compound	symmetry	method	result
CdZnAlAsSe2	P2	ML-GGA-PBEsol	predicted energy gap 1.01 eV
Ga2TiPt3 (111)	P4/mmm	ML-GGA-PBEsol	workfunction 4.59 eV